Estimated by a model fitted to DFT

According to ML-HSE06, Nb substituting for Hf next to Ta at a Hf site in m-HfO2 has a binding energy of the complex formed via Nb_Hf(-1) + Ta_Hf(0) → Nb_Hf–Ta_Hf(-1) of 0.14 eV.